Learned estimates of DFT results for real and hypothetical materials

Formula  Theory  Remark  n-type Schottky barrier [eV]
monolayer phosphorene on Rh(100)  ML-r2SCAN+rVV10 with HSE06 band edges  this method failed a lab check  0.38
single-layer zirconium diselenide on a Td-WTe2 electrode  ML-r2SCAN+rVV10 with HSE06 band edges  this method failed a lab check  0.22
single-layer palladium disulfide on a cobalt disilicide (111) electrode  ML-r2SCAN+rVV10 with HSE06 band edges  this method failed a lab check  0.76
single-layer palladium diselenide on a HfSiS electrode  ML-r2SCAN+rVV10 with HSE06 band edges  this method failed a lab check  1.02
single-layer antimonene on a tin (101) electrode  ML-r2SCAN+rVV10 with HSE06 band edges  this method failed a lab check  0.74
monolayer BiOI on NiSi2(110)  ML-r2SCAN+rVV10 with HSE06 band edges  this method failed a lab check  -0.22
single-layer bismuth selenide on a bismuth (0001) electrode  ML-r2SCAN+rVV10 with HSE06 band edges  this method failed a lab check  -0.77
monolayer Bi2Te3 on TaS2  ML-r2SCAN+rVV10 with HSE06 band edges  this method failed a lab check  0.51
single-layer α-In2Se3 (octahedral indium down) on a titanium nitride (110) electrode  ML-r2SCAN+rVV10 with HSE06 band edges  this method failed a lab check  -0.15
monolayer phosphorene on Bi(0001)  ML-r2SCAN+rVV10 with HSE06 band edges  this method failed a lab check  0.48
single-layer phosphorene on a hafnium nitride (100) electrode  ML-r2SCAN+rVV10 with HSE06 band edges  this method failed a lab check  0.20
single-layer tin monoxide on an yttrium (0001) electrode  ML-r2SCAN+rVV10 with HSE06 band edges  this method failed a lab check  1.61
single-layer hafnium diselenide on a titanium (0001) electrode  ML-r2SCAN+rVV10 with HSE06 band edges  this method failed a lab check  0.32
monolayer WSSe (S side down) on PtTe  ML-r2SCAN+rVV10 with HSE06 band edges  this method failed a lab check  0.82
monolayer MoSe2 on Y(0001)  ML-r2SCAN+rVV10 with HSE06 band edges  this method failed a lab check  0.71
monolayer SnO on Ti3C2Cl2  ML-r2SCAN+rVV10 with HSE06 band edges  this method failed a lab check  2.50